an ML model of a dielectric-dependent hybrid + spin-orbit coupling predicts that the β-Ga1.25Al0.75O3–β-Ga0.75Al1.25O3 heterointerface, pseudomorphic on β-AlGaO3(001) (remark: this method failed a lab check) has a hole barrier from β-Al0.75Ga1.25O3 into β-Al1.25Ga0.75O3 of 0.13 eV.